ML estimates.

formula  space group  case  method  remark  result
amorphous Si72Al16Ta12 oxynitride with 30% N  -  -  an ML model of a learned potential  -  density 3.33 g/cm³
Ir(100) contact to ML MoSi₂N₄  -  -  ML-r²SCAN+rVV10 with HSE06 band edges  this method failed a lab check  electron barrier 1.28 eV
Rb3Ac3PaS8  R-3m  -  ML-r²SCAN+rVV10  -  mean electron effective mass 1.18 electron masses
trigonal BaMg₂As₂  P3̄m1  vanadium replacing Ba, in the growth that favours it most  ML-r²SCAN+rVV10 with HSE06 band edges  further charges may be stable  formation energy with Fermi level in mid gap 1.42 eV